However they are worded, all statements below give machine-learned estimates of the named method's results, not calculations or measurements. Some random noise has been added.

In this work, the pair binding energy (> 0 is attractive) for neutral pair from neutral constituents for Co on Ge's site next to Cr on Ge's site in zinc-blende SiGe (F-43m, an ordered alloy) at the ML-estimated HSE level is about 0.1 eV.
Based on ML-estimated HSE, the association energy (> 0 is attractive) for neutral defects for the Fe-Mo pair (Fe(i)–Mo(i)) in Ge (germanium) is estimated at 1.7 eV.
In ML-estimated HSE, the pair binding energy (neutral defects, positive means attraction) associated with the Ti_i–Au_Si center in Si-I is about 1.9 eV.
The ML-estimated HSE data give the E$_b$ (neutral pair from neutral constituents, isolated defects minus complex) for a pair made of substitutional Se and Co in an interstitial position in Ge (germanium) as about 0.9 eV.
Turning to an interstitial molybdenum atom trapped by a vacancy whose nearest neighbours include three S in α-Ge, the ML-estimated HSE capture energy (drop in energy on adding one neutral interstitial to the neutral cluster) amounts to 2.1 eV.
For an extra palladium atom between lattice sites bound to the vacancy-dopant cluster P2V in diamond cubic Si, the incremental binding energy (separate cluster and interstitial minus the combined complex, all neutral) at the ML-estimated HSE level of theory is about 3.46 eV.
For the complex binding energy (positive = bound) for neutral defects of an interstitial F atom next to an interstitial Pd atom in α-germanium, ML-estimated HSE yields about 1.0 eV.
ML-estimated HSE pairing energy for neutral pair from neutral constituents (positive if bound) for Sb on Ge's site next to interstitial vanadium in zinc-blende SiGe (F-43m, an ordered alloy): 0.20 eV.
If you need the total neutral-cluster binding energy for a vacant site bordered by three Be and one Mg in substitutional positions in Si-I, ML-estimated HSE gives 6.1 eV.
If you need the neutral-interstitial binding energy for one hafnium atom in an interstitial position bound to a cluster of three B substituted next to a vacancy in Si (elemental silicon), ML-estimated HSE gives about 5.1 eV.
For substitutional Ta on the Si site paired with the H interstitial (Ta_Si–H_i) in zinc-blende GeSi (compositionally ordered alloy), the ML-estimated HSE binding energy (positive if they attract) (between neutral defects) is about 1.9 eV.
The ML-estimated HSE data give the vacancy-dopant cluster binding energy (amount by which the neutral cluster lies below all its isolated neutral parts) for a monovacancy with one Ga and two N substituted in its first shell in α-germanium as 4.20 eV.
Within the ML-estimated HSE approximation, the interstitial trapping energy (energy before capture minus energy after, neutral charge states throughout) for a vacancy decorated with three C on adjacent substitutional sites in Si after capturing a single oxygen interstitial takes the value about 1.1 eV.
Going by ML-estimated HSE, the interstitial-to-cluster binding energy for a single chlorine interstitial added to the Sb4V cluster in Si (elemental silicon) (remark: all defects neutral) should be 0.37 eV.
